| crystal | space group | theory | static dielectric constant κ |
|---|---|---|---|
| Cd2Si2AsP3 | C2, no. 5 | ML-r²SCANh | 11.6 |
| KNaLiPS4 | I-4, no. 82 | ML-r²SCANh | 7.4 |
| magnesium indium sulfide Mg3In2S6 | P-1, no. 2 | ML-r²SCAN | 9.6 |
| ZnGeO2 | P2/c | ML-r²SCAN | 10.7 |
| SrSb2Te4 | P21/m, no. 11 | ML-r²SCANh | 46.8 |
| rubidium titanium oxide Rb2TiO3 | P3m1, no. 156 | ML-r²SCAN+U and HSE06 | 9.0 |
| ScSiSbO6 | P1, no. 1 | ML-r²SCAN | 11.8 |
| CaFeP4O12 | C2/c, no. 15 | ML-r²SCAN+U and HSE06 | 6.01 |
| manganese aluminum selenide MnAl10Se16 | R3m, no. 160 | ML-r²SCAN0 | 10.2 |
| CaAl2O2S2 | Cccm, no. 66 | ML-r²SCAN and r²SCAN+rVV10 | 9.5 |
| BaAg2SiF8 | P2/m | ML-r²SCAN | 8.5 |
| calcium aluminum oxide Ca3Al2O6 | R3, no. 146 | ML-r²SCANh | 11.5 |
| strontium actinium scandium oxide SrAcScO4 | I4mm, no. 107 | ML-r²SCAN and HSE06 | 32.4 |
| Tl2InP2S7 | C2/m, no. 12 | ML-r²SCAN and r²SCAN+rVV10 | 15.9 |
| MgSnSe2 | I-42d | ML-r²SCAN and r²SCAN+rVV10 | 17.3 |
| Hf2TeO6 | P21, no. 4 | ML-r²SCAN+rVV10 | 20.9 |
| Hg2TeS | Pna21, no. 33 | ML-r²SCANh | 20.3 |
| zinc hafnium fluoride ZnHfF6 | R-3, no. 148 | ML-r²SCAN | 6.8 |
| SeNbSbO6 | P-1, no. 2 | ML-r²SCAN | 27.7 |
| BaScHfSbSe6 | Pc, no. 7 | ML-HSEsol | 26.2 |
| NaGeCl3 | R3m, no. 160 | ML-r²SCAN and r²SCAN+rVV10 | 10.0 |
| radium indium niobium oxide Ra2InNbO6 | Fm-3m, no. 225 | ML-r²SCAN | 28.3 |
| calcium bismuth fluoride Ca2BiF | Cmcm, no. 63 | ML-r²SCAN+rVV10 | 18.9 |
| BaBiO2At | Pnma, no. 62 | ML-HSE06+D3 | 17.2 |
| β-NaAlO2 | - | ML-r²SCAN | 5.65 |
| Rb2HfW3O12 | R-3m | ML-r²SCAN | 48.5 |
| CsSn3O9 | Cc | ML-r²SCAN+U and HSE06 | 11.1 |
| neodymium tungsten oxide Nd2W4O15 | P21/c, no. 14 | ML-r²SCAN and HSE06 | 8.5 |
| Li4Pu2Cl3F9 | P42/mnm | ML-r²SCANh | 8.6 |
| NiSbF7 | Imma | ML-r²SCAN and HSE06 | 4.21 |
| aluminum vanadium oxide AlVO4 | Imma, no. 74 | ML-r²SCAN and HSE06 | 15.9 |
| Ga2Si2O7 | C2/m, no. 12 | ML-r²SCAN | 10.8 |